Machine-learning estimates for possibly hypothetical materials

[ML-r²SCAN+rVV10 and r²SCAN] rhombohedral ordered Sr₃As₀.₅P₁.₅ (R3): electron polaron coupling constant α = 0.86
[ML-r²SCAN] monoclinic SeO₃ (P2₁/c): electron polaron coupling constant α = 2.14
[ML-r²SCAN+rVV10 and r²SCAN] orthorhombic Ba₂SnTe₄ (Ama2): electron polaron coupling constant α = 1.25
[ML-r²SCAN] ScMgO(AsO4) (P-1): electron polaron coupling constant α = 2.12
[ML-r²SCAN] monoclinic Ga(SeO₄)F (C2/c): electron polaron coupling constant α = 2.09
[ML-r²SCAN+rVV10 and r²SCAN] orthorhombic CsBa₂PaS₅ (Immm): electron polaron coupling constant α = 6.2
[ML-r²SCAN+rVV10 and r²SCAN] AgMg2AlS4 (Pm): electron polaron coupling constant α = 0.87
[ML-r²SCAN] orthorhombic AlSiSb₃ (Pnma): electron polaron coupling constant α = 0.064
[ML-r²SCAN] ZnY2Se4 (Fd-3m): electron polaron coupling constant α = 0.77
[ML-r²SCAN] monoclinic Cs₂Cu₃TiF₁₂ (P2₁/c): electron polaron coupling constant α = 13.4
[ML-r²SCAN+rVV10 and r²SCAN] cubic NaBaSb (I-43m): electron polaron coupling constant α = 1.01
[ML-r²SCAN] Ga2GeO4(OH)2 (C2/c): electron polaron coupling constant α = 1.54
[ML-r²SCAN+rVV10 and r²SCAN] tetragonal MgCdZn₂Se₄ (I-42m): electron polaron coupling constant α = 0.47
[ML-r²SCAN] K5Co4H4PtAu (P-1): electron polaron coupling constant α = 2.58
[ML-r²SCAN+rVV10 and r²SCAN] hexagonal ZnAlTe₂ (P-6m2): electron polaron coupling constant α = 0.364
[ML-r²SCAN+rVV10 and r²SCAN] orthorhombic Sr₆SiAs₂P₃ (Pccm): electron polaron coupling constant α = 1.31